At the ML-r²SCAN+rVV10 level, TaBrTe (2L) (remark: this method failed a lab check) shows a separation work of 0.29 J/m2.
At the ML-r²SCAN+rVV10 level, BiSbTe3 (2L) (remark: this method failed a lab check) shows a separation work of 0.31 J/m2.
According to ML-r²SCAN+rVV10, TaFe2Te3 (2L) (remark: this method failed a lab check) has a separation work of 0.34 J/m2.
At the ML-r²SCAN+rVV10 level, FePS3 (2L) (remark: this method failed a lab check) shows a separation work of 0.27 J/m2.
At the ML-r²SCAN+rVV10 level, Mo6AgS6 (2L) (remark: this method failed a lab check) shows a separation work of 0.38 J/m2.
At the ML-r²SCAN+rVV10 level, PbISe (2L) (remark: this method failed a lab check) shows a separation work of 0.26 J/m2.
At the ML-r²SCAN+rVV10 level, bilayer 1T-Nb2CS2 (remark: this method failed a lab check) shows a separation work of 0.39 J/m2.
According to ML-r²SCAN+rVV10, CaO (2L) (remark: this method failed a lab check) has a separation work of 0.40 J/m2.